Rough figures, taken from calculations and perturbed at random.

For the 3D migration energy E_m (upper bound) of bromine interstitial migration in zircon-type ZrSiO4 (No. 141, singly positive), approximate DFT (r2SCAN) yields 1.34 eV.
With approximate DFT (r2SCAN), the upper-bound migration barrier for 2D percolation within the (2 0 -1) plane for phosphorus interstitial migration in θ-alumina (No. 12, singly negative) (remark: The lowest form's or the saddle's largest moves, in the smaller cell and then in HSE06, add up to over 0.8 Å, so HSE06's value is less sure) is about 3.5 eV.
The 3D migration energy E_m (upper bound) that approximate DFT (r2SCAN) assigns to migration of the Cl_O–V_O pair in hexagonal lanthanum oxide (No. 164, triply positive) (remark: The guest and the vacancy have formal charges of one sign, so they may repel, and be kept together only by the definition; In r2SCAN a form with the empty site further from the guest, or the host further rearranged, lies up to 0.2 eV below the lowest compact form) is about 3.59 eV.
If approximate DFT (r2SCAN) is used for arsenic interstitial migration in monoclinic zirconia (No. 14, net charge +5), the resulting 3D migration energy E_m (upper bound) is about 2.78 eV.
With exchange and correlation described by approximate DFT (r2SCAN), the 3D migration energy E_m (upper bound) for helium interstitial migration in garnet YAG (No. 230, net charge 0) is about 0.88 eV.
Question: For migration of the Ta_Ti–V_Ti pair in rutile titanium dioxide (No. 136, triply negative), what is the 3D migration energy E_m (upper bound) in approximate DFT (r2SCAN)? Answer: about 2.97 eV.
Within approximate DFT (r2SCAN), the 3D migration energy E_m (upper bound) for nickel interstitial migration in rutile tin dioxide (No. 136, doubly positive, unpaired electrons: 2) (remark: By the program's test, r2SCAN's top is a crossing of two electronic states, and not a smooth saddle) comes to 2.35 eV.
For H migration by the interstitial mechanism in Al2O3 (C2/m, θ-phase, charge +1), approximate DFT (r2SCAN) gives the upper-bound migration barrier for 2D percolation within the (2 0 -1) plane as about 1.43 eV.
The approximate DFT (r2SCAN) value of the 3D migration energy E_m (upper bound) for bromine interstitial migration in zircon-type hafnium silicate (No. 141, singly positive) is about 1.15 eV.
